Estimates, from a fitted model

For each compound: ML-estimated band gap [electron volts]; ML-estimated volume per atom [Å³/atom]
Ba0.06Sr0.94MoO4: 4.47, 14.68
Ca$_3$SbBO$_3$: 2.77, 18.25
H$_3$Cu$_{0.4}$Ag$_{0.6}$N$_{0.94}$: 3.08, 9.69
KLuMg$_2$Se$_4$: 3.03, 26.4
Sm$_3$V$_7$O$_{22}$: 2.77, 13.79
NaYSb2Se5: 1.14, 26.6
Zn$_2$MoSO$_7$: 4.35, 13.81
HfCrSe3Cl13: 2.23, 27.6